Learned estimates of DFT results for materials that may not exist (not calculations).

ML-r2SCAN+rVV10 with HSE06 band edges predicts that monolayer WS2 on Fe(110) (remark: this method failed a lab check) has an E_c − E_F at the interface of 0.8 eV. ML-r2SCAN+rVV10 with HSE06 band edges predicts that monolayer GaTe on Pt3Sn(111) (remark: this method failed a lab check) has an E_c − E_F at the interface of 0.8 eV. ML-r2SCAN+rVV10 with HSE06 band edges gives ML antimonene supported on Tl (10-10) (remark: this method failed a lab check) an E_c − E_F at the interface of 0.6 eV. ML-r2SCAN+rVV10 with HSE06 band edges gives ML MoSSe (S side down) supported on PdTe2 (remark: this method failed a lab check) an E_c − E_F at the interface of 0.5 eV. ML-r2SCAN+rVV10 with HSE06 band edges predicts that ML SnSe supported on Zn (10-10) (remark: this method failed a lab check) has an E_c − E_F at the interface of 0.7 eV. ML-r2SCAN+rVV10 with HSE06 band edges predicts that monolayer PtTe2 on NiSi2(111) (remark: this method failed a lab check) has an E_c − E_F at the interface of 0.8 eV. ML-r2SCAN+rVV10 with HSE06 band edges predicts that monolayer α-In2Se3 (tetrahedral In down) on TiS2 (remark: this method failed a lab check) has an E_c − E_F at the interface of 1.4 eV. ML-r2SCAN+rVV10 with HSE06 band edges predicts that ML Bi2Se3 supported on Sb (0001) (remark: this method failed a lab check) has an E_c − E_F at the interface of -0.7 eV. ML-r2SCAN+rVV10 with HSE06 band edges gives monolayer PtSe2 on TiN(110) (remark: this method failed a lab check) an E_c − E_F at the interface of 0.8 eV. ML-r2SCAN+rVV10 with HSE06 band edges predicts that ML GaS supported on VS2 (remark: this method failed a lab check) has an E_c − E_F at the interface of 2.0 eV. ML-r2SCAN+rVV10 with HSE06 band edges gives ML GaS supported on Pb (110) (remark: this method failed a lab check) an E_c − E_F at the interface of 0.4 eV. ML-r2SCAN+rVV10 with HSE06 band edges gives monolayer BiOI on NbN(100) (remark: this method failed a lab check) an E_c − E_F at the interface of -0.8 eV.